monoclinic HfO2 in P21/c, manganese substituting for hafnium (MnHf), at the chemical potential limit most favorable to the defect; ML-r2SCAN with HSE06 band edges (remark: further charges may be stable); energy of defect formation with the Fermi level at the gap centre 0.88 eV